Surrogate-model predictions

{"formula": "α-Al2O3", "case": "nearest-neighbour configuration of interstitial N and Ni occupying one Al site", "xc": "surrogate HSE06", "remark": "shallow levels aren't counted", "transition level above valence band (-1/-2) [eV]": 4.23}
{"formula": "HfO2", "sg": "Pca21", "case": "nearest-neighbor pair of Zr substituting for Hf and B substituting for Hf", "xc": "ML-estimated HSE06", "remark": "shallow levels aren't counted", "-2/-3 thermodynamic level (from VBM) [eV]": 5.47}
{"formula": "β-Si3N4", "case": "Al on Si's site next to interstitial Fe", "xc": "estimated HSE06", "remark": "shallow levels aren't counted", "0/-1 level, VBM-referenced [eV]": 3.83}
{"formula": "germanium", "case": "Pt on the Ge sublattice directly beside Ti on the Ge sublattice", "xc": "ML-estimated HSE06", "remark": "shallow levels aren't counted", "thermodynamic 0/-1 level above the valence band [eV]": 0.48}
{"formula": "bixbyite Sc2O3", "case": "substitutional Y on the Sc sublattice paired with a Sc interstitial", "xc": "ML-HSE06", "remark": "shallow levels aren't counted", "transition level above valence band (+1/0) [eV]": 5.05}
{"formula": "HfZrO4", "sg": "Pc", "case": "Y on Zr's site next to a vacancy of Hf, an ordered alloy", "xc": "estimated HSE06", "remark": "shallow levels aren't counted", "transition level for +1/0 relative to the VBM [eV]": 0.71}
{"formula": "wurtzite AlN", "case": "nearest-neighbour pair of Sr occupying one Al site and an empty Al lattice site", "xc": "estimated HSE06", "remark": "shallow levels aren't counted", "ε(-1/-2) referenced to the valence band edge [eV]": 2.65}
{"formula": "ZB InP", "case": "Be on In's site next to W on In's site", "xc": "ML-estimated HSE06", "remark": "shallow levels aren't counted", "+2/+1 level, VBM-referenced [eV]": 0.62}
{"formula": "Si-I", "case": "extra, interstitial chromium atom beside sulfur replacing a silicon atom", "xc": "surrogate HSE06", "remark": "shallow levels aren't counted", "ε(+1/0) − E_V [eV]": 0.97}
{"formula": "cubic BN", "case": "Zr on the B site next to interstitial Fe", "xc": "estimated HSE06", "remark": "shallow levels aren't counted", "+3/+2 thermodynamic level (from VBM) [eV]": 0.81}
{"formula": "sphalerite-type CdTe", "case": "Cl_Te-Cr_i complex", "xc": "surrogate HSE06", "remark": "shallow levels aren't counted", "+1/0 level, VBM-referenced [eV]": 1.5}
{"formula": "fluorite CaF2", "case": "substitutional In on the Ca site next to Mg substituting for Ca", "xc": "ML-HSE06", "remark": "shallow levels aren't counted", "thermodynamic +1/-1 level above the valence band [eV]": 7.64}
{"formula": "4H-SiC", "case": "1NN complex of the O-on-Si substitution with Be on the Si sublattice", "xc": "estimated HSE06", "remark": "shallow levels aren't counted", "thermodynamic charge transition level (-1/-2) from the valence band [eV]": 2.25}
{"formula": "β-Ga2O3", "case": "interstitial K immediately neighbouring the S-on-O substitution", "xc": "ML-predicted HSE06", "remark": "shallow levels aren't counted", "+3/+1 ionization level above the VBM [eV]": 1.29}
{"formula": "rutile GeO2", "case": "Mg_Ge substitutional defect adjacent to the Ga-on-Ge substitution", "xc": "ML-estimated HSE06", "remark": "shallow levels aren't counted", "-1/-2 thermodynamic level (from VBM) [eV]": 1.3}
{"formula": "crystalline InGaZnO4, with Ga and Zn ordered in rows", "case": "1NN complex of Be on the Ga sublattice with an extra Co atom between lattice sites", "xc": "ML-estimated HSE06", "remark": "shallow levels aren't counted", "energy of the +2/+1 transition above the valence band top [eV]": 0.74}
{"formula": "anatase TiO2", "sg": "I41/amd", "case": "complex of substitutional Mg on the Ti site and the C_O substitutional defect at nearest-neighbour separation", "xc": "ML-estimated HSE06", "remark": "shallow levels aren't counted", "thermodynamic charge transition level (-1/-4) from the valence band [eV]": 3.62}
{"formula": "monoclinic ZrO2", "case": "P at an O site paired with a vacant O site", "xc": "surrogate HSE06", "remark": "shallow levels aren't counted", "transition level above valence band (+1/0) [eV]": 4.27}
{"formula": "rutile SnO2", "sg": "P42/mnm", "case": "Zr occupying one Sn site in the first coordination shell of La occupying one Sn site", "xc": "ML-predicted HSE06", "remark": "shallow levels aren't counted", "ε(+1/0) referenced to the valence band edge [eV]": 0.43}
{"formula": "MgO", "sg": "Fm-3m", "case": "nearest-neighbor pair of C in place of one O atom and C at a Mg site", "xc": "surrogate HSE06", "remark": "shallow levels aren't counted", "transition level above valence band (+2/+1) [eV]": 2.28}
{"formula": "litharge-type SnO", "case": "one La atom in place of a host Sn atom paired with substitutional Si on the Sn site at nearest-neighbour distance", "xc": "surrogate HSE06", "remark": "shallow levels aren't counted", "thermodynamic +1/-1 level above the valence band [eV]": 0.4}
{"formula": "alpha-GaN", "case": "nearest-neighbor pair of tantalum at a gallium site and beryllium at a gallium site", "xc": "ML-predicted HSE06", "remark": "shallow levels aren't counted", "+1/0 thermodynamic level (from VBM) [eV]": 2.97}
{"formula": "2H-MoS2", "case": "W_Mo substitutional defect paired with interstitial Mn at nearest-neighbour distance", "xc": "ML-estimated HSE06", "remark": "shallow levels aren't counted", "position of the +2/+1 level above the VBM [eV]": 0.82}
{"formula": "wurtzite ZnO", "sg": "P63mc", "case": "C on O's site next to P on O's site", "xc": "ML-predicted HSE06", "remark": "shallow levels aren't counted", "+1/0 ionization level above the VBM [eV]": 1.64}